According to ML-r²SCAN, La₂TaTeC₃ (space group Cm) has a bulk modulus of 93 GPa.

At the ML-r²SCAN+D3 level, a-Sb₃₆Te₆₄ (remark: a learned potential made the glass) shows a formation energy of 0.00 eV/atom.